Machine-learning estimates (not simulated directly):

compound  space group  system  method  remark  result
CsBeVO4  Pnma, #62  paired Be-on-Cs and Cs-on-Be antisites, charge: 0  ML-r2SCAN+U  -  energy to exchange two nearby atoms 4.94 eV
In2Te2Se  C2/m  -  ML-r2SCAN+rVV10  without LO-TO splitting  top optical phonon 219 cm-1
YMg2Ag  Cmcm, #63  (010) slab  ML-RPBE  -  adsorption energy of H by RPBE -0.49 eV
MnVCuBC  P222_1, #17  -  ML-r2SCAN  -  estimated band gap 0.00 eV
a-Nb–Hf–O (16 at.% Nb, 14.7 at.% Hf and 69.3 at.% O)  -  -  ML-r2SCAN with HSE06's shift  a learned potential made the glass; this method failed a lab check  estimated Tauc gap 4.29 eV
Tm2Ni2Cd  Cmmm, #65  (010) slab  an ML model of the study of adsorption in HSE06+D4 (starting from r2SCAN's structures)  -  adsorption energy of CO by HSE06+D4 -2.19 eV
LiBe2AlSe4  I-4, #82  neutral lithium vacancy, under lithium-rich conditions  ML-r2SCAN  -  defect formation energy 3.24 eV
Hf2ZrGa2  P4/mbm, #127  -  ML-r2SCAN  -  bulk modulus 126 GPa